ML estimates for real and hypothetical materials:

According to ML-r²SCAN, KSiO$_2$I$_5$ (space group No. 14) has an elastic constant C$_{33}$ of 14 GPa.

According to ML-r²SCAN, ScPt$_5$ (space group No. 65) has an elastic constant C$_{33}$ of 315 GPa.

At the ML-r²SCAN level, Sr$_2$Cu$_5$F$_{14}$ (space group No. 15) shows an elastic constant C$_{33}$ of 96 GPa.

According to ML-r²SCAN, BaCa$_2$Mg (space group No. 123) has an elastic constant C$_{33}$ of 24 GPa.

According to ML-r²SCAN, LaCu$_2$O$_4$ (space group No. 11) has an elastic constant C$_{33}$ of 194 GPa.

According to ML-r²SCAN, SrCa3Al2Ag8Ge6 (space group P-4m2) has an elastic constant C$_{33}$ of 106 GPa.

At the ML-r²SCAN level, SrLaCu$_4$Si$_4$ (space group No. 123) shows an elastic constant C$_{33}$ of 166 GPa.

According to ML-r²SCAN, V$_4$ZnHgO$_{12}$ (space group No. 109) has an elastic constant C$_{33}$ of 104 GPa.